In place of calculations or measurements, all entries below give a machine-learned model's estimate of what the named method would yield. Some random noise has been added.

Question: For an extra Na atom between lattice sites and an extra vanadium atom between lattice sites side by side in Cu2O, what is the pair dissociation energy (energy needed to split the neutral pair into isolated neutral defects) in ML-predicted HSE06? Answer: 1.6 eV.
Checked the ML-predicted HSE06 defect-pair binding energy for the Au interstitial paired with a single O atom replacing N at nearest-neighbour distance in Si3N4 (remark: all defects neutral) and got 2.44 eV.
Based on ML-predicted HSE06, the pair binding strength (energy by which the neutral pair lies below its separate neutral constituents) for a pair of adjacent defects in Ge comprising a substitutional F atom and the Hf_i defect is estimated at about 2.7 eV.
The ML-predicted HSE06 functional places the pair dissociation energy (energy needed to split the neutral pair into isolated neutral defects) for bixbyite Y2O3 with one Ba atom in place of a host Y atom sitting right next to the N interstitial at about 1.2 eV.
Q: What is the ML-predicted HSE06 neutral-state binding energy for hafnon, HfSiO4 with a single S interstitial sitting right next to the C-on-Hf substitution? A: about 3.76 eV.
Question: For Re(0001) in contact with molybdenum disilicide-type MoSi2(001) across an interface containing 7.0e14 atoms/cm² of Zr (remark: this method has passed no lab check, and failed one on pairs that react), what is the relaxed separation energy per unit area in ML-predicted r2SCAN+rVV10? Answer: about 3.71 J/m2.
Modelling the Li interstitial sitting between the amorphous HfO2 film and the Si(001) surface (remark: an idealized interface; a learned potential made the glass) with ML-predicted r2SCAN, one finds that the interface segregation energy (referenced to the dopant inside the semiconductor, negative if the best interface site attracts it) is -1.97 eV.
Evaluating the interfacial segregation energy (energy at the preferred interface site, taking the semiconductor interior as zero) for the SrSi/Si(110) interface with substitutional Al on the Si site (remark: an idealized interface) with ML-predicted r2SCAN gives about -1.71 eV.
Our ML-predicted r2SCAN estimate of the relaxed adhesion energy (work per area to split the interface, minimized over which surface keeps the impurity) for the Cr(110)/NiGe(011) (MnP structure) interface after the addition of 9.8 B atoms per square nanometre (remark: not checked against measurements) is 3.2 J/m².
Note that the ML-predicted r2SCAN dopant segregation energy (positive if the dopant prefers the semiconductor interior to every interface site) for substitutional B on the Si site at the buried interface of NbGe2 (CrSi2 type)-covered Si(001) (remark: an idealized interface) is about -0.4 eV.
The ML-predicted HSE06 number for the neutral-pair binding energy (positive when the pair is more stable than its separate neutral parts) of the nearest-neighbour configuration of the V_O defect and interstitial Cr in monoclinic HfO2 is 1.7 eV.
Result for SiGe, ordered as zinc blende (the real alloy is random) containing a single B atom replacing Ge and one H atom in an interstitial position as nearest neighbours, ML-predicted HSE06 level, binding energy (neutral pair relative to its separate neutral parts, positive if bound): 1.6 eV.
Entry for the Ir/Si(110) heterointerface hosting substitutional S (remark: an idealized interface): ML-predicted r2SCAN segregation energy per atom (most stable interface position minus a position inside the semiconductor) = -1.9 eV.
Evaluating the energy of segregation (dopant at the optimal interface site minus dopant in the semiconductor) for the Ir2Si/Ge(111) heterointerface hosting the C-on-Ge substitution (remark: an idealized interface) with ML-predicted r2SCAN gives -0.4 eV.
The ML-predicted HSE06 result for the binding energy (separated minus paired, all defects neutral) of the Pd interstitial in the first coordination shell of Zr occupying one Ge site in Ge (Fd-3m) is about 1.8 eV.
If you need the pair binding strength (energy by which the neutral pair lies below its separate neutral constituents) for a single Cr interstitial with In occupying one Si site as its nearest neighbour in Si (Fd-3m), ML-predicted HSE06 gives about 1.5 eV.
For Au(111)/rock salt-type SrO(001) with 8.3 atoms of B per square nanometre between film and substrate (remark: this method failed a lab check: a work of adhesion's change between two substrates), the ML-predicted r2SCAN+rVV10 relaxed work of separation (cost per unit area of detaching the film, with the impurity on the more favourable face) is 2.0 J/m².
The ML-predicted r2SCAN result for the relaxed work of separation of Ca(111) bonded to Ti-ended Ti2AlC(0001) (211 MAX structure) with S at 11.4 atoms per nm² in between (remark: not checked against measurements) is about 1.8 J/m2.
